Estimates from a network trained on simulations for possibly hypothetical materials (not first-principles results).

Q: What does ML-DD-RSH-CAM give for K on the Ra site (K_Ra) in Ra2Sn [Pnma, No. 62] (remark: further charges may be stable)?
A: The trap level Et − Ev (-1/0) is 0.00 eV.

Task: estimate the ML-r²SCAN with HSE06 band edges result for Mg on In's site in AgZn2InSe4 [I-42m] (remark: further charges may be stable).
Answer: trap level Et − Ev (-1/0) 0.06 eV

Q: What does ML-r²SCAN with HSE06 band edges give for C on the N site (C_N) in Ge2ON2 [C2/m, No. 12] (remark: further charges may be stable)?
A: The trap level Et − Ev (-1/0) is 1.77 eV.

Task: estimate the ML-r²SCAN with HSE06 band edges result for a native O interstitial (O_i) in Rb2Ge4O9 [P63/m, No. 176] (remark: further charges may be stable).
Answer: trap level Et − Ev (-1/0) 2.97 eV